- In0.0625Al0.875Ga0.0625N/GaN, coherently strained to (0001)-oriented GaN: ML-HSE06 + spin-orbit coupling (remark: this method failed a lab check) valence-band offset (In0.0625Al0.875Ga0.0625N minus GaN) -0.50 eV
- AlAs/In0.1875Al0.25Ga0.5625As0.4375P0.5625 on GaAs(001): ML-HSE06 + spin-orbit coupling (remark: this method failed a lab check) valence-band offset (AlAs minus In0.1875Al0.25Ga0.5625As0.4375P0.5625) -0.20 eV
- GaAs1−xPx (x = 0.625)/Ge, coherently strained to (110)-oriented GaP: ML-HSE06 + spin-orbit coupling (remark: this method failed a lab check) valence-band offset (GaAs0.375P0.625 minus Ge) -1.02 eV
- GaP1−xSbx (x = 0.3125)/AlxGa1−xAs (x = 0.75), coherently strained to (001)-oriented GaAs: ML-HSE06 + spin-orbit coupling (remark: this method failed a lab check) valence-band offset (GaP0.6875Sb0.3125 minus Al0.75Ga0.25As) 0.62 eV
- InxGa1−xAs (x = 0.3125)/InxGa1−xP (x = 0.25), coherently strained to (001)-oriented GaAs: ML-HSE06 + spin-orbit coupling (remark: this method failed a lab check) valence-band offset (In0.3125Ga0.6875As minus In0.25Ga0.75P) 0.51 eV
- In0.5625Al0.4375As0.875P0.125/GaAs1−xSbx (x = 0.5), coherently strained to (001)-oriented In0.875Ga0.125P: ML-HSE06 + spin-orbit coupling (remark: this method failed a lab check) valence-band offset (In0.5625Al0.4375As0.875P0.125 minus GaAs0.5Sb0.5) -0.69 eV
- GaP1−xSbx (x = 0.75)/Si1−xGex (x = 0.75), coherently strained to (001)-oriented Si0.25Ge0.75: ML-HSE06 + spin-orbit coupling (remark: this method failed a lab check) valence-band offset (GaP0.25Sb0.75 minus Si0.25Ge0.75) 0.46 eV
- In0.4375Ga0.5625As0.4375Sb0.5625/GaAs1−xSbx (x = 0.5), coherently strained to (001)-oriented InP: ML-HSE06 + spin-orbit coupling (remark: this method failed a lab check) valence-band offset (In0.4375Ga0.5625As0.4375Sb0.5625 minus GaAs0.5Sb0.5) 0.23 eV
- InxGa1−xP (x = 0.5)/In0.125Ga0.875As0.6875P0.3125, coherently strained to (001)-oriented In0.375Ga0.625P: ML-HSE06 + spin-orbit coupling (remark: this method failed a lab check) valence-band offset (In0.5Ga0.5P minus In0.125Ga0.875As0.6875P0.3125) -0.36 eV
- In0.875Ga0.125P/InAs0.25P0.75 on GaAs(001): ML-HSE06 + spin-orbit coupling (remark: this method failed a lab check) valence-band offset (In0.875Ga0.125P minus InAs0.25P0.75) -0.23 eV
- In0.5Ga0.5As0.9375Sb0.0625/InxAl1−xP (x = 0.5625), coherently strained to (001)-oriented InAs0.5P0.5: ML-HSE06 + spin-orbit coupling (remark: this method failed a lab check) valence-band offset (In0.5Ga0.5As0.9375Sb0.0625 minus In0.5625Al0.4375P) 0.53 eV
- InAs1−xPx (x = 0.625)/InAs, coherently strained to (110)-oriented InP: ML-HSE06 + spin-orbit coupling (remark: this method failed a lab check) valence-band offset (InAs0.375P0.625 minus InAs) -0.37 eV